Surrogate-model predictions

## RbCl(100) [Fm-3m]/LiH(100) [Fm-3m]
ML-estimated r2SCAN+rVV10 results
work of separation: 0.17 J/m²

## MoC(10-10) [P-6m2]/YPt3(111) [Pm-3m]
ML-estimated r2SCAN+rVV10 results
work of separation: 3.84 J/m²

## ThTe(110) [Pm-3m]/AgCoO2(0001) [P63/mmc]
ML-estimated r2SCAN+rVV10 results
remark: this method failed a lab check: work of separation
work of separation: 1.69 J/m²

## CoSi(100) [P213]/GaN(10-10) [P63mc]
ML-estimated r2SCAN+rVV10 results
remark: this method failed a lab check: work of separation
work of separation: 2.07 J/m²

## P4/mbm Mo3B2(201) on C2/m BaBiO3(010)
ML-estimated r2SCAN+rVV10 results
remark: this method failed a lab check: work of separation
work of separation: 3.14 J/m²

## Au(100) [Fm-3m]/La2O3(0001) [P-3m1]
ML-estimated r2SCAN+rVV10 results
remark: this method failed a lab check: work of separation
work of separation: 0.82 J/m²

## BeO(10-10) [P63mc]/Ag2ZnSnS4(110) [I-42m]
ML-estimated r2SCAN+rVV10 results
work of separation: 0.37 J/m²

## HfB2(10-11) [P6/mmm]/Hf5Si3(10-10) [P63/mcm]
ML-estimated r2SCAN+rVV10 results
work of separation: 4.26 J/m²